Estimated by a model fitted to DFT

- tetragonal SrTiO₃ (I4/mcm, #140), complex of C replacing O and Sc replacing Sr: surrogate HSE binding energy (positive if they attract) (Fermi level at the conduction band's bottom) 0.36 eV
- C (Fd3̄m, #227), complex of a Fe interstitial defect and a K interstitial defect: ML-estimated HSE (remark: shallow levels aren't counted) transition level below conduction band (+1/0) 1.82 eV
- alpha-Al₂O₃, complex of Be replacing Al and C replacing Al: surrogate HSE (remark: shallow levels aren't counted) transition level above valence band (-1/-2) 5.3 eV
- tungstenite (WS₂) (P6₃/mmc, #194), complex of Sn replacing W and a Co interstitial defect: estimated HSE (remark: shallow levels aren't counted) transition level above valence band (0/-1) 0.06 eV
- 3C-SiC (F4̄3m, #216), complex of As replacing C and a Ni interstitial defect: estimated HSE binding energy (positive if they attract) (between neutral defects) 0.12 eV
- bixbyite In₂O₃, complex of Mo replacing In and Ti replacing In: estimated HSE binding energy (positive if they attract) (between neutral defects) -0.29 eV
- CuAu-I ordered InGaAs₂ (P4̄m2, #115), complex of La replacing Ga and an In vacancy defect, alloy in an ordered configuration: surrogate HSE binding energy (positive if they attract) (La_Ga(0) + v_In(-1) → La_Ga–v_In(-1)) 0.61 eV
- HfO₂ (P2₁/c, #14), Bᵢ diffusion, monoclinic, q = -1: estimated HSE migration barrier 1.97 eV
- HfZrO₄ (Pc, #7), complex of Ge replacing Hf and a Mn interstitial defect, alloy in an ordered configuration: ML-estimated HSE (remark: shallow levels aren't counted) transition level above valence band (-1/-2) 4.33 eV
- monoclinic ZrO2 (P21/c), Cl on O's site next to interstitial C: ML-HSE binding energy (positive if they attract) (Cl_O(+1) + C_i(+1) → Cl_O–C_i(+2)) -0.06 eV
- h-BN, complex of Nb replacing B and Sn replacing B: ML-predicted HSE binding energy (positive if they attract) (Nb_B(-1) + Sn_B(-1) → Nb_B–Sn_B(-2)) 0.83 eV
- w-AlN, complex of Mo replacing Al and a C interstitial defect: ML-predicted HSE (remark: shallow levels aren't counted) transition level above valence band (+1/0) 2.73 eV